Estimates for ideal, clean interfaces

formula, functional, remark, work of separation [J/m²]
monoclinic LaTaO₄(100)/orthorhombic SrSnO₃(001) interface, ML-predicted r²SCAN+rVV10, -, 1.5
hexagonal VP(101̄0)/hexagonal ZrNi₃(0001) interface, ML-predicted r²SCAN+rVV10, -, 3.5
B-terminated CuAl2-structured W₂B(001)/V(110) interface, ML-predicted r²SCAN+rVV10, "this method has passed no lab check, and failed one on pairs that react", 5.7
spinel-structured ZnAl₂O₄(001)/Rh(111) interface, ML-predicted r²SCAN+rVV10, this method failed a lab check: a work of adhesion's change between two substrates, 1.3
orthorhombic Cu₃Ge(001)/orthorhombic Bi₂SiO₅(110) interface, ML-predicted r²SCAN+rVV10, this method failed a lab check: work of separation, 0.9
rock-salt GdSb(100)/rhombohedral B₆P(101̄1) interface, ML-predicted r²SCAN+rVV10, this method failed a lab check: work of separation, 2.3
orthorhombic Cu₂SnTe₃(010)/NaCl-type ThGe(100) interface, ML-predicted r²SCAN+rVV10, -, 1.1
Fd-3m Bi2Ir2O7(111) on Fm-3m PbF2(111), ML-predicted r²SCAN+rVV10, this method failed a lab check: work of separation, 1
β-Ta₂N(0001)/rhombohedral NiTiO₃(0001) interface, ML-predicted r²SCAN+rVV10, this method failed a lab check: work of separation, 3.7
A15 Nb₃Au(111)/bcc Li(111) interface, ML-predicted r²SCAN+rVV10, -, 2.3
orthorhombic Bi₂TeO₆(010)/antifluorite Na₂O(110) interface, ML-predicted r²SCAN+rVV10, -, 1.4
β-W(110)/rhombohedral LiPb(112̄0) interface, ML-predicted r²SCAN+rVV10, -, 2.4
Pmmn RuB2(110) on R-3m NaHF2(01-12), ML-predicted r²SCAN+rVV10, this method failed a lab check: work of separation, 0.7
Cmcm ZrSi(001) on Pm-3m AuZn(110), ML-predicted r²SCAN+rVV10, -, 2.6
cubic NaF(100)/orthorhombic BiF₃(100) interface, ML-predicted r²SCAN+rVV10, -, 0.6
rhombohedral MoB₂(101̄4)/bcc Nb(111) interface, ML-predicted r²SCAN+rVV10, -, 4
α-Ta(110)/rhombohedral Y₆WO₁₂(011̄2) interface, ML-predicted r²SCAN+rVV10, this method failed a lab check: work of separation, 2
hexagonal Pt₂Ge(101̄1)/cubic V₃Ge(110) interface, ML-predicted r²SCAN+rVV10, -, 5.3
hexagonal Zr₅Si₃(101̄0)/tetragonal Bi₂OS₂(001) interface, ML-predicted r²SCAN+rVV10, this method failed a lab check: work of separation, 2.9
cubic LaSn₃(111)/loellingite FeAs₂(001) interface, ML-predicted r²SCAN+rVV10, this method failed a lab check: work of separation, 1.8
cubic HfW₂(100)/hexagonal AuSn(101̄0) interface, ML-predicted r²SCAN+rVV10, -, 3.5
β′-TaRu(110)/antiperovskite K₃OI(100) interface, ML-predicted r²SCAN+rVV10, this method failed a lab check: work of separation, 2.1
Cmcm ZrSi2(021) on Pnma ZrGe(010), ML-predicted r²SCAN+rVV10, -, 2.5
V(110) on Sr-ended SrVO3(001) (cubic perovskite structure), ML-predicted r²SCAN+rVV10, "this method has passed no lab check, and failed one on pairs that react", 1.7
α-Pt₂Si(112)/cubic CaO(100) interface, ML-predicted r²SCAN+rVV10, this method failed a lab check: work of separation, 1.1
L10 MnPt(001)/cubic OsSi(110) interface, ML-predicted r²SCAN+rVV10, this method failed a lab check: work of separation, 3.9
tetragonal TiGa₃(112)/monoclinic Nb₂Se₃(101̄) interface, ML-predicted r²SCAN+rVV10, -, 0.9
BN(110) (zinc blende type)/Fe(110) interface, ML-predicted r²SCAN+rVV10, this method failed its lab check, 2.5
cubic Fe(111)/cubic CaS(100) interface, ML-predicted r²SCAN+rVV10, this method failed a lab check: work of separation, 0.8